Estimates, from a fitted model

# ML-estimated energy gap [electronvolts]; ML-estimated polycrystalline Young's modulus [GPa]; ML-estimated Debye temperature Θ_D [K]; ML-estimated highest phonon frequency [cm⁻¹]; ML-estimated volume per atom [Å³]
Cs₂Cu₄Se₃ (cesium copper selenide) = 1.45 35 169 219 24.6
BeS₀.₄Se₀.₆ = 3.93 140 515 599 15.98
Pt0.05S0.95 = 1.86 21 197 530 25.2
K0.8Fe1.6Se1.6S0.4 = 0.68 34 193 357 23.5
CrEuO₆Te (P-31c) = 2.39 170 422 739 12.44
Cd₄Cl₃Sb₂ = 1.91 32 161 223 27.5
H₂Ca₂C₃O₉ = 6.91 68 459 2378 10.88
BrGd₂NdO₄ (P4/mmm) = 4.27 110 303 561 17.37
P₀.₃Ag₄.₇SbS₄ = 1.89 22 135 405 21.3
K₀.₁Rb₁.₉ZrBr₆ (potassium rubidium zirconium bromide) = 3.36 18 136 236 34.2
CdI₂O₂Pb₂ = 2.60 36 137 451 25.8
LaTlTe2 = 1.26 43 148 126 36.6
In4SnTe7 = 1.05 33 157 185 34.9
LiPbSb₃Se₆ = 0.86 42 183 257 26.3
PbSe₀.₉₈S₀.₀₂ = 0.23 67 164 45.3 28.7
La4AlInO9 = 4.78 140 392 737 15.65